Ag$_{3}$Sn$_{2}$Ge$_{3}$P$_{6}$ [I$\bar{4}$3m], N at an interstitial site / an ML model of the study of a defect (r²SCAN, against HSE06's band edges) (remark: further charges may be stable) / E$_{form}$ (mid-gap Fermi level, growth conditions favoring the defect): 2.76 eV